Surrogate-model predictions

| crystal | symmetry | system | method | result |
|---|---|---|---|---|
| ferroelectric orthorhombic HfO2 | - | (Be_{Hf} + N_{O}) complex | estimated HSE06 hybrid DFT | E_bind for Be_{Hf}²⁻ + N_{O}⁰ → (Be_{Hf}–N_{O})²⁻ (positive means attraction) 0.38 eV |
| quartz-type GeO2 | - | (Al_{Ge} + Mg_{Ge}) complex | estimated HSE06 hybrid DFT | E_bind for neutral defects (positive means attraction) 1.34 eV |
| Si | - | (Ag_{Si} + Mn_{i}) complex | estimated HSE06 hybrid DFT | E_bind for Ag_{Si}⁰ + Mn_{i}²⁺ → (Ag_{Si}–Mn_{i})²⁺ (positive means attraction) 1.08 eV |
| α-quartz SiO2 | P3_221, trigonal | (Sc_{Si} + Sn_{Si}) complex | ML-estimated HSE06 hybrid DFT | E_bind for Sc_{Si}⁻ + Sn_{Si}⁰ → (Sc_{Si}–Sn_{Si})⁻ (positive means attraction) -0.12 eV |
| cubic BN | - | (O_{N} + W_{B}) complex | ML-predicted HSE06 hybrid DFT | E_bind for O_{N}⁺ + W_{B}²⁺ → (O_{N}–W_{B})³⁺ (positive means attraction) -1.46 eV |
| alpha-Al2O3 | - | (Si_{Al} + Ni_{i}) complex | ML-predicted HSE06 hybrid DFT | E_bind for Si_{Al}⁺ + Ni_{i}²⁺ → (Si_{Al}–Ni_{i})³⁺ (positive means attraction) -0.76 eV |
| InP | - | (Li_{In} + v_{In}) complex | ML-HSE06 hybrid DFT | E_bind for Li_{In}²⁻ + v_{In}⁻ → (Li_{In}–v_{In})³⁻ (positive means attraction) -0.11 eV |
| cubic Y2O3 | Ia-3 | Sc on Y's site next to interstitial K | surrogate HSE06 hybrid DFT | E_bind for Sc_{Y}⁰ + K_{i}⁺ → (Sc_{Y}–K_{i})⁺ (positive means attraction) 0.29 eV |
| cuprite Cu2O | - | (Cl_{O} + Zr_{Cu}) complex | ML-estimated HSE06 hybrid DFT | E_bind for Cl_{O}⁻ + Zr_{Cu}⁺ → (Cl_{O}–Zr_{Cu})⁰ (positive means attraction) 0.85 eV |
| ordered Hf0.5Zr0.5O2 | Pc, monoclinic | (Ti_{Hf} + W_{Hf}) complex, ordered alloy | surrogate HSE06 hybrid DFT | E_bind for Ti_{Hf}⁺ + W_{Hf}²⁺ → (Ti_{Hf}–W_{Hf})³⁺ (positive means attraction) 0.05 eV |
| Si2N2O | Cmc21 | Na on Si's site next to P on Si's site | ML-predicted HSE06 hybrid DFT | E_bind for Na_{Si}³⁻ + P_{Si}⁺ → (Na_{Si}–P_{Si})²⁻ (positive means attraction) 2.56 eV |
| wurtzite GaN | P63mc | interstitial F next to interstitial O | surrogate HSE06 hybrid DFT | E_bind for neutral defects (positive means attraction) 1.31 eV |